Formula; Symmetry; Method; Real part of the relative permittivity at 633 nm
Mg2VB6; P6/mmm; ML-r2SCAN; 5.8
Y5Ag2Te12Au3; P2/c; ML-r2SCAN; 9.8
Sr2AuO3; Immm; ML-r2SCAN; 2.8
Ba4Pt3Ga; Pmm2; ML-r2SCAN; 3.1
TmRh3Si; Pm-3m; ML-r2SCAN; 8.3
Ca2Cu9H3; C222; ML-r2SCAN; -7.4
Ag3Au2In; P4/mmm; ML-r2SCAN; -19.5
TiLi5; Cmmm; ML-r2SCAN; -10.7